Rough figures, taken from calculations and perturbed at random

polar orthorhombic HfO2, Zr substituting for Hf adjacent to substitutional C on the O site | approximate HSE06 | binding energy in the neutral charge state -0.13 eV
silicon, Au on Si's site next to C on Si's site | approximate HSE06 (remark: at or just beyond a band edge in HSE06) | -1/-2 level relative to the VBM 1.55 eV